ML estimates for materials that may not exist (not calculations):

We ran ML-r²SCAN on tetragonal Al$_{2}$WRh (P4/mmm) and found that its reflectance at a wavelength of 550 nm is 54.2 %.

We ran ML-r2SCAN+rVV10 on tetragonal As$_{2}$Te (I4$_{1}$/amd) and found that its reflectance at a wavelength of 550 nm is 66.1 %.

When tetragonal HfNi$_{2}$Rh$_{2}$ (I4/mmm) is calculated with ML-r²SCAN, the reflectance at a wavelength of 550 nm is 58.2 %.

When trigonal Hf$_{3}$ZrIn$_{2}$C$_{2}$ (P3m1) is calculated with ML-r²SCAN, the reflectance at a wavelength of 550 nm is 48.9 %.

We ran ML-r²SCAN on cubic V$_{6}$AuGa (Pm$\bar{3}$) and found that its reflectance at a wavelength of 550 nm is 59.6 %.

We ran ML-r²SCAN on cubic Co$_{3}$W (Pm$\bar{3}$n) and found that its reflectance at a wavelength of 550 nm is 65.6 %.

When Zr3Ir2PtMg3 (P-62m) is calculated with ML-r²SCAN, the reflectance at a wavelength of 550 nm is 55.8 %.

We ran ML-r²SCAN on Y2CuGa5 (I4mm) and found that its reflectance at a wavelength of 550 nm is 66.2 %.